Neural-network predictions for materials that may not exist (not first-principles results)

ScPd3 on AlGaAs2(001) by ML-DFT (r2SCAN) -> specific interface energy γ_i 0.45 J/m^2
MoNi4–ZnTe(110) interface by ML-DFT (r2SCAN) -> specific interface energy γ_i 1.25 J/m^2
LaIr2–GaP(110) interface by ML-DFT (r2SCAN) -> specific interface energy γ_i 0.22 J/m^2
V3Sn–AlP(001) interface by ML-DFT (r2SCAN) -> specific interface energy γ_i 0.69 J/m^2
Y3Au2–InGaP2(001) interface by ML-DFT (r2SCAN) -> specific interface energy γ_i -1.62 J/m^2
MoIr–BeTe(110) interface by ML-DFT (r2SCAN) -> specific interface energy γ_i 1.53 J/m^2
BaSi6–Si(110) interface by ML-DFT (r2SCAN) -> specific interface energy γ_i 0.45 J/m^2
Ca–β-Ga2O3(001) interface by ML-DFT (r2SCAN) -> specific interface energy γ_i -5.75 J/m^2
TaGe2–AlP(001) interface by ML-DFT (r2SCAN) -> specific interface energy γ_i 1.37 J/m^2
Sn4As3 on SiGe(110) by ML-DFT (r2SCAN) -> specific interface energy γ_i 0.58 J/m^2
Y3Ge5–AlN(10-10) interface by ML-DFT (r2SCAN) -> specific interface energy γ_i 1.41 J/m^2
NbNi3–Si(001) interface, with interfacial Sr by ML-DFT (r2SCAN) -> specific interface energy γ_i 0.08 J/m^2
CoIn3 on InAlP2(110) by ML-DFT (r2SCAN) -> specific interface energy γ_i 0.66 J/m^2
NbSi2–N-terminated diamond(001) interface by ML-DFT (r2SCAN) -> specific interface energy γ_i 3.41 J/m^2
Nb3In–Ge(111) interface by ML-DFT (r2SCAN) -> specific interface energy γ_i 0.30 J/m^2
TiSi on Ga2AsSb(110) by ML-DFT (r2SCAN) -> specific interface energy γ_i 1.02 J/m^2
Ca5Si3–4H-SiC(0001) interface by ML-DFT (r2SCAN) -> specific interface energy γ_i 1.61 J/m^2
Ni2Ga3–CdS(0001) interface by ML-DFT (r2SCAN) -> specific interface energy γ_i 0.89 J/m^2
ScAu–c-BN(110) interface by ML-DFT (r2SCAN) -> specific interface energy γ_i 2.34 J/m^2
HfSi2–β-Ga2O3(100) interface by ML-DFT (r2SCAN) -> specific interface energy γ_i -2.05 J/m^2
VN–AlGaAs2(001) interface by ML-DFT (r2SCAN) -> specific interface energy γ_i 0.76 J/m^2
MgEr–c-BN(001) interface by ML-DFT (r2SCAN) -> specific interface energy γ_i 1.82 J/m^2
ScCo on InP(110) by ML-DFT (r2SCAN) -> specific interface energy γ_i -0.58 J/m^2
Zr2Si on Ga2AsP(001) by ML-DFT (r2SCAN) -> specific interface energy γ_i 0.09 J/m^2
HfSn–Ge(110) interface by ML-DFT (r2SCAN) -> specific interface energy γ_i 0.31 J/m^2
IrTe2–diamond(111) interface by ML-DFT (r2SCAN) -> specific interface energy γ_i 3.66 J/m^2
YS–InGaAs2(001) interface by ML-DFT (r2SCAN) -> specific interface energy γ_i 0.12 J/m^2
ZrPd3–CdS(10-10) interface by ML-DFT (r2SCAN) -> specific interface energy γ_i 0.81 J/m^2
Mo3P on 3C-SiC(001) by ML-DFT (r2SCAN) -> specific interface energy γ_i 1.99 J/m^2
Ni2Si–AlGaN2(0001) interface by ML-DFT (r2SCAN) -> specific interface energy γ_i 1.99 J/m^2
TaC–GaSb(001) interface by ML-DFT (r2SCAN) -> specific interface energy γ_i 1.58 J/m^2
Hf5Ge3–β-Ga2O3(-201) interface by ML-DFT (r2SCAN) -> specific interface energy γ_i -3.08 J/m^2